Machine-learning estimates, not calculations

compound	space group	system	theory	remark	result
alpha-quartz germanium dioxide	-	W-for-Ge substitution next to a vacant Ge site	estimated hybrid DFT (HSE06)	-	pairing energy for EF at midgap (positive = bound) 2.56 eV
ZrSiO4	I41/amd	Ga on Si's site next to interstitial C	ML-hybrid DFT (HSE06)	-	pairing energy for Ga_Si^1- + C_i^2+ ⇌ (Ga_Si-C_i)^1+ (positive = bound) 1.33 eV
zinc blende gallium arsenide	-	diffusion of interstitial S, -2 charge state	surrogate DFT (r2SCAN)	-	migration barrier 1.1 eV
cubic yttrium oxide	-	C-for-O substitution next to a Na-for-Y substitution	ML-estimated hybrid DFT (HSE06)	-	pairing energy for neutral defects (positive = bound) 6.06 eV
α-gallium nitride	-	La-for-Ga substitution next to a Lu-for-Ga substitution	ML-hybrid DFT (HSE06)	shallow levels aren't counted	(1+/0) defect level above the top of the valence band 0.23 eV
bixbyite In2O3	Ia-3	Ca on In's site next to Ca on In's site	ML-predicted hybrid DFT (HSE06)	shallow levels aren't counted	(1-/2-) defect level above the top of the valence band 1.41 eV
fluorite calcium fluoride	-	Br-for-F substitution next to interstitial Mn	surrogate hybrid DFT (HSE06)	shallow levels aren't counted	(4+/3+) defect level above the top of the valence band 1.24 eV
SnO2	P42/mnm	I migration by the interstitial mechanism, rutile, charge +3	surrogate hybrid DFT (HSE06)	-	migration barrier 1.29 eV
β-gallium oxide	-	F-for-O substitution next to interstitial F	surrogate hybrid DFT (HSE06)	-	pairing energy for F_O^1+ + F_i^1+ ⇌ (F_O-F_i)^2+ (positive = bound) -0.02 eV
wurtzite aluminum nitride	P63mc, No. 186	Y-for-Al substitution next to interstitial Mn	ML-estimated hybrid DFT (HSE06)	shallow levels aren't counted	(3+/2+) defect level above the top of the valence band 0.71 eV
hexagonal lanthanum oxide	P-3m1, No. 164	C-for-O substitution next to interstitial Fe	estimated hybrid DFT (HSE06)	-	pairing energy for C_O^3+ + Fe_i^1+ ⇌ (C_O-Fe_i)^4+ (positive = bound) 0.81 eV
hcp cobalt	-	Co-vacancy-assisted migration of Co-site O	surrogate DFT (r2SCAN)	-	migration barrier 0.9 eV
monoclinic InGaZnO4 (IGZO)	P2/m, No. 10	Si-for-Ga substitution next to a vacant Zn site, an ordered alloy	estimated hybrid DFT (HSE06)	-	pairing energy for EF at the CBM (positive = bound) 0.9 eV
cuprite cuprous oxide	-	C-for-O substitution next to an In-for-Cu substitution	surrogate hybrid DFT (HSE06)	shallow levels aren't counted	(0/1-) defect level above the top of the valence band 1.48 eV
rutile titanium dioxide	-	diffusion of interstitial Se, neutral	ML-predicted DFT (r2SCAN)	-	migration barrier 1.04 eV
orthorhombic Si2N2O (disilicon dinitride oxide)	Cmc21, No. 36	Cl-for-N substitution next to interstitial H	ML-hybrid DFT (HSE06)	-	pairing energy for Cl_N^0 + H_i^1+ ⇌ (Cl_N-H_i)^1+ (positive = bound) 2.83 eV
zinc-blende InP	F-43m	S on P's site next to interstitial Be	ML-estimated hybrid DFT (HSE06)	-	pairing energy for S_P^1+ + Be_i^2+ ⇌ (S_P-Be_i)^3+ (positive = bound) -0.9 eV
diamond cubic Si	Fd-3m	O on Si's site next to interstitial Ni	ML-predicted hybrid DFT (HSE06)	-	pairing energy for O_Si^1+ + Ni_i^0 ⇌ (O_Si-Ni_i)^1+ (positive = bound) 0.61 eV
alpha-beryllium oxide	-	Ga-for-O substitution next to a Sr-for-Be substitution	estimated hybrid DFT (HSE06)	shallow levels aren't counted	(1-/2-) defect level above the top of the valence band 6.65 eV
cubic boron arsenide	-	F-for-As substitution next to a vacant B site	ML-estimated hybrid DFT (HSE06)	shallow levels aren't counted	(0/1-) defect level above the top of the valence band 0.7 eV
bulk 2H-tungsten diselenide	-	diffusion of interstitial Sb, +1 charge state	ML-estimated hybrid DFT (HSE06)	-	migration barrier 1.17 eV
4H-silicon carbide	-	Sc-for-Si substitution next to interstitial N	surrogate hybrid DFT (HSE06)	-	pairing energy for neutral defects (positive = bound) 1.69 eV
diamond-cubic germanium	Fd-3m, No. 227	Ag on a lattice site next to interstitial H	ML-estimated hybrid DFT (HSE06)	shallow levels aren't counted	(1-/2-) defect level above the top of the valence band 0.65 eV
monoclinic HfO2	P21/c	Ca on Hf's site next to P on O's site	estimated hybrid DFT (HSE06)	-	pairing energy for Ca_Hf^2- + P_O^5+ ⇌ (Ca_Hf-P_O)^3+ (positive = bound) 3.15 eV
h-boron nitride	-	Al-for-B substitution next to a Ga-for-B substitution	ML-hybrid DFT (HSE06)	-	pairing energy for EF at the VBM (positive = bound) 0.12 eV
CuAu-I ordered InGaAs2	P-4m2, No. 115	Si-for-Ga substitution next to interstitial Cl, an ordered alloy	surrogate hybrid DFT (HSE06)	-	pairing energy for EF at midgap (positive = bound) 0.37 eV
wurtzite zinc oxide	-	N-for-O substitution next to a Ti-for-Zn substitution	ML-estimated hybrid DFT (HSE06)	-	pairing energy for N_O^1- + Ti_Zn^2+ ⇌ (N_O-Ti_Zn)^1+ (positive = bound) 1.71 eV
zinc blende ZnTe	-	diffusion of interstitial Mg, +2 charge state	surrogate hybrid DFT (HSE06)	-	migration barrier 0.85 eV
rhombohedral LaAlO3	R-3c	N on O's site next to Na on Al's site	ML-predicted hybrid DFT (HSE06)	shallow levels aren't counted	(3+/2+) defect level above the top of the valence band 0.89 eV
α-quartz SiO2	P3221	Zr on Si's site next to interstitial Fe	ML-predicted hybrid DFT (HSE06)	-	pairing energy for EF at the CBM (positive = bound) 0.61 eV
baddeleyite (zirconia)	-	Mn-for-Zr substitution next to interstitial F	ML-predicted hybrid DFT (HSE06)	shallow levels aren't counted	(3-/4-) defect level above the top of the valence band 5.21 eV
β-silicon nitride	-	C-for-N substitution next to interstitial Mn	surrogate hybrid DFT (HSE06)	shallow levels aren't counted	(1+/0) defect level above the top of the valence band 2.54 eV